LaBi3P4S16 [P-1] by ML-r²SCAN+rVV10 => compression modulus 26.3 GPa
Mo3C2Te2 [R-3m] by ML-r²SCAN+rVV10 => formation energy from the elements -0.17 eV atom⁻¹